the Sr₀.₅Pb₀.₅HfO₃/CaTiO₃ interface on KNbO₃(001) was studied in an ML model of a dielectric-dependent hybrid + spin-orbit coupling (remark: this method failed a lab check), where its conduction band discontinuity ΔEc (positive if higher in CaTiO₃) equals -0.90 eV.
Within an ML model of a dielectric-dependent hybrid + spin-orbit coupling, the β-Al₁.₂₅Ga₀.₇₅O₃/β-Al₁.₅In₀.₂₅Ga₀.₂₅O₃ interface on β-Al₀.₂₅Ga₁.₇₅O₃(010) (remark: this method failed a lab check) is found to have a conduction band discontinuity ΔEc (positive if higher in β-Al₁.₅In₀.₂₅Ga₀.₂₅O₃) of -0.36 eV.
the β-Al₀.₂₅In₀.₅Ga₁.₂₅O₃/β-Ga₂O₃ interface on β-Al₀.₂₅Ga₁.₇₅O₃(010) was studied in an ML model of a dielectric-dependent hybrid + spin-orbit coupling (remark: this method failed a lab check), where its conduction band discontinuity ΔEc (positive if higher in β-Ga₂O₃) equals 0.34 eV.
Within an ML model of a dielectric-dependent hybrid + spin-orbit coupling, the LaAl₀.₅In₀.₅O₃/La₀.₅Y₀.₅ScO₃ interface on NdScO₃(001) (remark: this method failed a lab check) is found to have a conduction band discontinuity ΔEc (positive if higher in La₀.₅Y₀.₅ScO₃) of 0.10 eV.